Surrogate-model predictions

Task: estimate the surrogate r2SCAN+rVV10 result for silver(111) on top of germanium dioxide (110) (rutile type) (remark: this method failed a lab check: a work of adhesion's change between two substrates).
Answer: separation work 0.86 J m⁻²

Task: estimate the surrogate r2SCAN+rVV10 result for ruthenium dioxide (100) grown on NbRh3(110).
Answer: ideal work of separation (W_sep) 3.5 J m⁻²

Task: estimate the surrogate r2SCAN+rVV10 result for Cmcm HfGe2(021) on Fm-3m NiSi2(110).
Answer: ideal work of separation (W_sep) 1.64 J m⁻²

Task: estimate the surrogate r2SCAN+rVV10 result for Zn2PN3(100) grown on tellurium trioxide (01-12).
Answer: ideal work of separation (W_sep) 2.45 J m⁻²